## orthorhombic Zr₁₈ScTi₂Fe₃ (space group No. 38)
ML-r2SCAN results
interconnect figure of merit ρλ: 27.4 ×10⁻¹⁶ Ω m²

## Mg2Zr6CoAu4 (space group P21/m)
ML-r2SCAN results
interconnect figure of merit ρλ: 30.0 ×10⁻¹⁶ Ω m²

## monoclinic Pt₂Bi₃V (space group No. 8)
ML-r2SCAN+rVV10 results
interconnect figure of merit ρλ: 25.1 ×10⁻¹⁶ Ω m²

## trigonal CaTiCo₂Si (space group No. 164)
ML-r2SCAN results
interconnect figure of merit ρλ: 17.0 ×10⁻¹⁶ Ω m²

## cubic Ca₅Ir₆S₁₈ (space group No. 204)
ML-r2SCAN results
interconnect figure of merit ρλ: 76 ×10⁻¹⁶ Ω m²

## tetragonal NiPdTe (space group No. 129)
ML-r2SCAN results
interconnect figure of merit ρλ: 12.3 ×10⁻¹⁶ Ω m²

## monoclinic V₄GaNi₆Rh₆ (space group No. 12)
ML-r2SCAN results
interconnect figure of merit ρλ: 17.1 ×10⁻¹⁶ Ω m²

## monoclinic CsMnSe₂ (space group No. 5)
ML-r2SCAN+rVV10 results
interconnect figure of merit ρλ: 90 ×10⁻¹⁶ Ω m²